## C12H9ClN2O4 (P-1)
ML-r2SCAN+rVV10 shifted to the HSE06 gap results
n at 589 nm: 1.95

## Sr3RhFeO6 (C2/c)
ML-r2SCAN shifted to the HSE06 gap results
n at 589 nm: 2.24

## VOF3 (Immm)
ML-r2SCAN+rVV10 shifted to the HSE06 gap results
n at 589 nm: 1.83

## NaPO3 (P-1)
ML-r2SCAN shifted to the HSE06 gap results
n at 589 nm: 1.54

## FrAuCl4 (C2/c)
ML-r2SCAN+rVV10 shifted to the HSE06 gap results
n at 589 nm: 1.98

## La3Mn2As3O14 (R-3m)
ML-r2SCAN+U shifted to the HSE06 gap results
n at 589 nm: 2.04

## InCrCl3 (P-62c)
ML-r2SCAN+U+rVV10 shifted to the HSE06 gap results
n at 589 nm: 2.18

## Ca12Ga10As15N3 (C2/m)
an ML model of an independent-particle absorption spectrum (r2SCAN+rVV10, shifted to HSE06's gap) results
n at 589 nm: 3.62